- rhombohedral OGa₂Ni₉ (space group R3̄m), Ni interstitial migration, path: the easiest: ML-r2SCAN on a learned potential's paths migration barrier 0.49 eV
- (001) monoclinic Ho₃SbO₃ surface (space group C2/m), from the bulk band edges: ML-HSE06 hybrid DFT (remark: 4f levels left out) ionization energy 2.56 eV
- Ge/Ga₀.₀₆₂₅Al₀.₉₃₇₅As interface, pseudomorphic on In₀.₁₂₅Ga₀.₈₇₅P(001): ML-HSE06 + spin-orbit coupling (remark: this method failed a lab check) hole barrier from the first layer into the second 1.24 eV
- wolframite InNbO₄, Nb-on-In antisite: ML-DD-RSH-CAM (remark: further charges may be stable) transition level above valence band (0/-1) 5.19 eV
- tetragonal V₄Pd₅Cu (space group P4/m), neutral Cu vacancy, Cu-rich: ML-r2SCAN meta-GGA defect formation energy 1.39 eV
- (010) wurtz-stannite Cu₂ZnSiS₄ surface: ML-r2SCAN+rVV10 ionization energy 5.17 eV
- rhombohedral Cs₃Ga₆IrSe₁₂ (space group R3): ML-r2SCAN meta-GGA estimated band gap 1.89 eV
- monoclinic BeSiAsP (space group Cc), Be and Si on each other's sites, charge: 0: ML-r2SCAN meta-GGA energy to exchange two nearby atoms 0.96 eV
- cubic CaIn₂O₄ (space group Fd3̄m), Zn at the O position, in the growth that favours it most: ML-r2SCAN with HSE06 band edges (remark: further charges may be stable) formation energy with Fermi level in mid gap 1.55 eV
- trigonal Sr₆N₃H₂I (space group P3̄m1): ML-r2SCAN meta-GGA hole mass 15.6 m_e
- Ge3Bi (space group Pm-3n), neutral Ge vacancy, Ge-rich: ML-r2SCAN meta-GGA defect formation energy 0.44 eV
- triclinic Ho₂Cu(SeO₄)₂(TeO₃)₂ (space group P1̄): ML-r2SCAN meta-GGA (remark: without LO-TO splitting) top optical phonon 955 cm-1